Cs1 N8 Sc2 Th5 (space group P-6m2) / ML-r²SCAN / elastic shear modulus 59 GPa
LaGe2 (space group P6222), Ge and La on each other's sites, charge: 0 / ML-r²SCAN / swap energy ΔE_swap for two nearby atoms 3.73 eV
amorphous SiO₂/HfO₂ stack with an oxide layer whose cations are 75% aluminum and 25% lutetium / ML-r²SCAN (remark: a learned potential made the glass; this method failed a lab check; the HfO2 is largely crystalline) / Vth shift 0.025 V
Al2 Ra1 Te4 (space group I-4) / an ML model of an optimally tuned hybrid with spin-orbit coupling / estimated band gap 3.07 eV